Properties predicted by machine learning for possibly hypothetical materials (not first-principles results).

Compound  Method  Remark  Interface separation energy [J/m2]
Sr-terminated SrSnO3(010) with a Ta(110) overlayer  ML-r²SCAN+rVV10  this method failed a lab check  1.5
Ta2C(01−12) with an Al(111) overlayer  ML-r²SCAN+rVV10  this method failed a lab check  3.3
NiSi(210) with a Bi(0001) overlayer  ML-r²SCAN+rVV10  this method failed a lab check  1.1
RuO2(100) with an Al(111) overlayer  ML-r²SCAN+rVV10  this method failed a lab check  3.9
Ta2Si(101) with an Ir(111) overlayer  ML-r²SCAN+rVV10  this method failed a lab check  5.4
Ta(110) on La2SiO5(100) (X1 oxyorthosilicate structure)  ML-r²SCAN+rVV10  this method failed a lab check  1.5
CoSi(110) with an Os(0001) overlayer  ML-r²SCAN+rVV10  this method failed a lab check  4.2
TiAl(101) on NbSi2(11−21) (C40 structure)  ML-r²SCAN+rVV10  this method failed a lab check  3.5
BaF2(111) with a Ca(111) overlayer  ML-r²SCAN+rVV10  this method failed a lab check  0.5
W-terminated W2B(001) with a Be(0001) overlayer  ML-r²SCAN+rVV10  this method failed a lab check  4.7
TiN(001) on WO3(001) (monoclinic tungsten trioxide structure)  ML-r²SCAN+rVV10  this method failed a lab check  1.3
TiO2-terminated BaTiO3(001) with a CuAu(101) overlayer  ML-r²SCAN+rVV10  this method failed a lab check  1.1
BP(110) with a Cu3Au(111) overlayer  ML-r²SCAN+rVV10  this method failed a lab check  2.1
MgWO4(010) with a Co(0001) overlayer  ML-r²SCAN+rVV10  this method failed a lab check  0.8
corundum-structured Ga2O3(0001) with a Sr(111) overlayer  ML-r²SCAN+rVV10  this method failed a lab check  2.1
Ir(001) on ZnO(10−10) (wurtzite structure)  ML-r²SCAN+rVV10  this method failed a lab check  2.2